Throughout this document, values are a machine-learned model's estimates of what the named functional would produce, not calculations or measurements. Some random noise has been added.

The incremental interstitial binding energy obtained with ML-predicted HSE06 for the vacancy-centred Bi2V cluster in Si (Fd-3m) after capturing an interstitial F atom (remark: all defects neutral) is 2.56 eV.
If ML-predicted HSE06 is used for a substitutional Ga atom and substitutional In on the Ge site in adjacent positions in the germanium lattice (remark: all defects neutral), the resulting defect-pair binding energy is 0.4 eV.
Result for the C-on-Si substitution at the interface of Si(001) with an overlayer of Mo3Ge (A15) (remark: an idealized interface), ML-predicted r2SCAN level, energy of segregation (dopant at the optimal interface site minus dopant in the semiconductor): about -0.1 eV.
Note on a vacancy with one N and one Al on neighbouring lattice sites in silicon: overall cluster binding energy (all species neutral, positive when more stable than the fully separated parts) with ML-predicted HSE06 is 3.94 eV.
